ML-r2SCAN gives the (112) surface of ScNb3Mn8 (Cm) a specific surface energy of 2.16 J m-2.
ML-r2SCAN+rVV10 predicts that the CuCr3KTe5 (11-20) surface (P-3m1) has a specific surface energy of 0.63 J m-2.